Machine-learning estimates, not calculations

Fm-3m HfB12(100) on P63/mmc Ta2GaC(0001) by ML-r2SCAN+rVV10 -> work of separation 5.13 J/m²
CaFe2O4-type SrIn2O4(001) on top of rock-salt HoN(100) by ML-r2SCAN+rVV10 -> work of separation 1.59 J/m²
Pm-3m MgPd(111) on F-43m CuI(111)B by ML-r2SCAN+rVV10 (remark: this method failed a lab check: work of separation) -> work of separation 1.19 J/m²
cubic CoGa(110) on top of tetragonal FeNi(100) by ML-r2SCAN+rVV10 -> work of separation 3.73 J/m²